Surrogate-model predictions for materials that may not exist (not calculations):

Al2KN2F(101) surface (Pnma), from the bulk band edges; ML-r2SCAN; IP: 3.7 eV
Cs13B2Sb7(110) surface (P-43m), from the bulk band edges; ML-r2SCAN+rVV10; IP: 2.3 eV
barium digermanate (BaGe2O5) (Pnma), (100) surface, from the bulk band edges; ML-r2SCAN; IP: 5.3 eV
GaRhO3 (R32), (01-12) surface, from the bulk band edges; ML-r2SCAN; IP: 5.6 eV
CaNb2O6 (Pnma), (110) surface, from the bulk band edges; ML-HSE06; IP: 7.5 eV
Ba3CaGe2 (Ibam), (310) surface, from the bulk band edges; ML-r2SCAN; IP: 2.2 eV
tungsten dinitride (WN2) (Fd-3m), (311) surface, from the bulk band edges; ML-HSE06; IP: 6.2 eV
AGS (AgGaS2) (I-42d), (110) surface, from the bulk band edges; ML-r2SCAN+rVV10; IP: 6.1 eV
Cd2BeTe3(110) surface (Cmc21), from the bulk band edges; ML-r2SCAN; IP: 5.4 eV
Al3Zn2CdSb3Se3(001) surface (Pca21), from the bulk band edges; ML-r2SCAN; IP: 5.1 eV
Ga12O17S(010) surface (Cm), from the bulk band edges; ML-HSE06; IP: 7.9 eV
MoO3 (R-3c), (10-14) surface, from the bulk band edges; ML-r2SCAN; IP: 8.4 eV